Estimated by a model fitted to DFT

Formula, Symmetry, Case, Theory, Result
3C-SiC, -, beryllium–copper defect pair (Be_Si–Cu_Si), ML-estimated DFT-HSE06, binding energy E_b for Be_Si^{1-} + Cu_Si^{1-} ⇌ (Be_Si–Cu_Si)^{2-} (isolated defects minus complex) 0.01 eV
HfZrO4, Pc, "Ge on Zr's site next to La on Hf's site, an ordered alloy", surrogate DFT-HSE06, binding energy E_b for Ge_Zr^{0} + La_Hf^{0} ⇌ (Ge_Zr–La_Hf)^{0} (isolated defects minus complex) 0.67 eV